Estimates, from a fitted model

For each compound: ML-estimated band gap [electron volts]; ML-estimated enthalpy of formation [eV/atom]; ML-estimated Debye characteristic temperature [K]; ML-estimated coefficient of thermal conductivity [W/(cm K)]; ML-estimated point of fusion [K]
Pd0.25Zn0.75Sb2O4: 2.1, -1.5, 260, 0.0192, 1081
TeSeO: 2.0, -0.51, 190, 0.0184, 718
Cs1.88K0.12TeI6: 1.5, -0.9, 110, 0.00448, 835
Li2SeS3: 2.2, -0.76, 300, 0.0165, 672
Cu2ZnSn0.2Ge0.8S4: 2.0, -0.58, 340, 0.0305, 1287
Ba3Ti2O5F4: 3.6, -3.7, 340, 0.0189, 1455
Cu1.82Zn0.18O (copper zinc oxide): 2.1, -0.63, 230, 0.0241, 1362
Cu3FSe4: 1.1, -0.40, 210, 0.0394, 811